Estimates from a network trained on simulations for real and hypothetical materials (not first-principles results)

La₂(SeO₃)₃ [Pnma, #62], carbon atom occupying an oxygen lattice site
functional: ML-r2SCAN with HSE06 band edges
remark: further charges may be stable
ε(+1/0) − Ev: 2.32 eV